Machine-learning estimates, not calculations

stannite Cu2CdGeTe4 (110) covered by chalcopyrite AgAlTe2 (110); ML-estimated r2SCAN+rVV10; interface separation energy 0.69 J m⁻²
orthorhombic Ca3AsN (110) covered by fcc Au (111); ML-estimated r2SCAN+rVV10 (remark: this method failed a lab check: work of separation); interface separation energy 1.37 J m⁻²